Estimates only: a machine-learned model predicted what each named method would give, and no value below is a calculation or measurement. Some random noise has been added.

This section concerns an added Mo atom on top of the layer and one Si atom in place of a host Mo atom on neighbouring sites in ML MoS<sub>2</sub> (remark: all defects neutral), whose pair binding energy in ML-predicted HSE06 is 3.6 eV.
For a system consisting of Te_As–Te_As in cubic GaAs, the ML-predicted HSE06 pair binding energy (positive means attraction) for neutral defects is 0.34 eV.
The ML-predicted HSE06 prediction for the binding energy (positive if they attract) (between neutral defects) of the copper–platinum complex (Cu_{i}–Pt_{i}) in rutile TiO2 (P42/mnm) is about -0.1 eV.
Using ML-predicted HSE06, we find that the pair binding energy (energy of the isolated neutral defects minus that of the neutral pair) for an added Co atom on top of the layer trapped at the Mo monovacancy in ML MoS<sub>2</sub> is 4.7 eV.
We report the ML-predicted HSE06 binding energy (positive if they attract) (between neutral defects) for Hf on C's site next to interstitial Zn in C (Fd-3m) as about 3.0 eV.
The binding energy (neutral defects, positive = bound) obtained with ML-predicted HSE06 for the Ca–Li complex (Ca_{In}–Li_{In}) in ZB InP is 0.24 eV.
Entry for P on O's site next to interstitial Ni in β-Ga2O3 (C2/m): ML-predicted HSE06 binding energy of the complex for neutral defects (energy released on pairing) = 2.37 eV.
[ML-predicted HSE06] The binding energy of the complex (energy released on pairing) for neutral defects for a niobium–gold defect pair (Nb_{B}–Au_{B}) in zinc-blende BN is 4.4 eV.
[ML-predicted HSE06] The neutral-pair binding energy for an adsorbed Mo atom adjacent to a single Ru atom replacing W in ML WSe<sub>2</sub> is 3.1 eV.
The binding energy (positive if they attract) (between neutral defects) that ML-predicted HSE06 assigns to the Ca-Ag pair (Ca_Be–Ag_i) in bromellite (beryllia) is 1.2 eV.
The table lists the ML-predicted HSE06 complex binding energy for neutral pair from neutral constituents (positive = bound) for a hafnium vacancy adjacent to a boron interstitial (V_Hf–B_i) in o-HfO2 (Pca21) as 9.0 eV.
When the ruthenium-vacancy pair (RuTi–VO) in rutile (titania) is treated with ML-predicted HSE06, the binding energy (positive if they attract) (between neutral defects) is about 2.1 eV.
